Estimated by a model fitted to DFT

Within ML-HSE06, La in interstitial configuration in charge state +3 in tetragonal ZrO2 is found to have a diffusion barrier of 2.31 eV.